Estimates, from a fitted model

ML-estimated highest phonon frequency [meV]
ZnFe$_{2}$Se$_{3}$ (zinc iron selenide), 34
Sr2CoTi2O7 (P-421m), 100
MgMn2WO6, 98
SrHo2NiO5, 95
NbAlO$_{2}$ (niobium aluminum oxide), 86
Cs$_{2}$PdN$_{2}$ (cesium palladium nitride), 140
CeB$_{2}$Si, 100
GeC$_{0.995}$N$_{0.005}$, 98